Compound  Functional  φ_Bn [eV]
Ru(0001) on K-ended KMgF3(001) (cubic perovskite structure)  ML-r2SCAN+rVV10 with HSE06 band edges  5.79
Ru(0001)/KCl(001) (rock salt type) stack  ML-r2SCAN+rVV10 with HSE06 band edges  2.70
NiAl(110)/NaF(001) (rock salt type) stack  ML-r2SCAN+rVV10 with HSE06 band edges  3.32
Rh(111) on Cu2O(111) (cuprite structure)  ML-r2SCAN+rVV10 with HSE06 band edges  1.09
Al(001) on V2O5(001) (shcherbinaite structure)  ML-r2SCAN+rVV10 with HSE06 band edges  0.34
Pt(001)/KBr(110) (rock salt type) stack  ML-r2SCAN+rVV10 with HSE06 band edges  2.65
Pt(111)/GeO2(101) (rutile structure) stack  ML-r2SCAN+rVV10 with HSE06 band edges  1.07
Cu3Au(111)/Sr-terminated SrSnO3(010) (orthorhombic perovskite type) stack  ML-r2SCAN+rVV10 with HSE06 band edges  0.77